RhTaO4 (P2/c, monoclinic) was studied in ML-PBEsol+U, where its optical birefringence equals 0.167.
NaH3F4 (R-3c) was studied in ML-r2SCAN, where its optical birefringence equals 0.039.
KSbF4 (C2/m, monoclinic) was studied in ML-HSE06, where its optical birefringence equals 0.109.
Within ML-r2SCAN, RaP8 (P-1, triclinic) is found to have an optical birefringence of 0.324.
Ba4InTcO8 (Cmmm, orthorhombic) was studied in ML-HSE06, where its optical birefringence equals 0.050.
Within ML-r2SCAN, C33H20 (I-4, tetragonal) is found to have an optical birefringence of 0.083.
Tl3B6H12O4Br (P63mc, hexagonal) was studied in ML-HSE06, where its optical birefringence equals 0.017.
Within ML-r2SCAN, Zr6Nb2O17 (C2, monoclinic) is found to have an optical birefringence of 0.087.
Within ML-r²SCAN and r²SCAN+rVV10, GaIn4Sb5 (P43212, tetragonal) is found to have an optical birefringence of 0.018.
In2Te2S (I41md, tetragonal) was studied in ML-r²SCAN and r²SCAN+rVV10, where its optical birefringence equals 0.081.
TiTaVO6 (I41md, tetragonal) was studied in ML-HSE06, where its optical birefringence equals 0.046.
MnMg2F6 (P42/mnm, tetragonal) was studied in ML-HSE06, where its optical birefringence equals 0.019.
Within ML-r2SCAN, YF3 (Pnma, orthorhombic) is found to have an optical birefringence of 0.031.
Within ML-HSE06, NaCrP2O7 (P21, monoclinic) is found to have an optical birefringence of 0.038.
BaPdVO(SbO4)2 (Pnma, orthorhombic) was studied in ML-HSE06, where its optical birefringence equals 0.191.
NiGeS3 (R-3, rhombohedral) was studied in ML-HSE06, where its optical birefringence equals 0.404.
Within ML-HSE06, KAu3S2 (R-3m) is found to have an optical birefringence of 0.361.
AgAlW2O8 (P2/c, monoclinic) was studied in ML-HSE06, of the electrons alone, at long wavelengths, where its optical birefringence equals 0.140.
NaNb3O8 (P21/c, monoclinic) was studied in ML-r2SCAN, where its optical birefringence equals 0.144.
Within ML-r²SCAN and r²SCAN+rVV10, AgZn2AlTe4 (I-42m, tetragonal) is found to have an optical birefringence of 0.012.
Ag2Cu(CO3)2 (R-3, rhombohedral) was studied in ML-r2SCAN, where its optical birefringence equals 0.259.
Zn2SnSiAs4 (I-4, tetragonal) was studied in ML-r²SCAN and r²SCAN+rVV10, where its optical birefringence equals 0.026.
Within ML-HSE06, BeAlSi2SnO8 (P-1, triclinic) is found to have an optical birefringence of 0.066.
Within ML-HSE06, BaLi(NO3)F2 (Pbcm, orthorhombic) is found to have an optical birefringence of 0.057.
Within ML-r²SCAN+U and HSE06, Mn2O3F (Amm2, orthorhombic) is found to have an optical birefringence of 0.623.
Within ML-HSE06, Cd4Al6O12Te (I-43m) is found to have an optical birefringence of 0.003.
NaSbS2 (C2/c, monoclinic) was studied in ML-r2SCAN, where its optical birefringence equals 0.599.
Within ML-HSE06, LiTa3O8 (Cm, monoclinic) is found to have an optical birefringence of 0.097.
Within ML-r2SCAN, Nb2Ni2GaBi (I-42d) is found to have an optical birefringence of 0.014.
Within ML-r2SCAN, SrGeB2Se6 (P1, triclinic) is found to have an optical birefringence of 0.165.
Within ML-HSE06, Ba3SrY2Nb2O12 (R3, rhombohedral) is found to have an optical birefringence of 0.009.
Ho(TeO3)Cl (Pnma, orthorhombic) was studied in ML-HSE06, where its optical birefringence equals 0.096.